| Crystal | Space group | Theory | Estimated E_gap [eV] |
|---|---|---|---|
| KCuHgSnO4 | P2/m | ML-hybrid DFT (HSE06) | 2.02 |
| Zr3Al3Zn2CuNi3 | P31m | ML-hybrid DFT (HSE06) | 0.00 |
| KTlIn2Br4 | P2/m | ML-hybrid DFT (HSE06) | 2.26 |
| Li2AgAlAs2 | I-42d | ML-hybrid DFT (HSE06) | 1.55 |
| Be2Al3As3Te2 | P-1 | ML-G0W0 with spin-orbit coupling | 2.56 |
| Na2ZrTeO6 | R3 | ML-DD-RSH-CAM with spin-orbit coupling | 6.67 |
| Rb3La3ZrS8 | R-3m | ML-hybrid DFT (HSE06) | 3.05 |
| KNpF6 | Fm-3m | ML-hybrid DFT (HSE06) | 3.56 |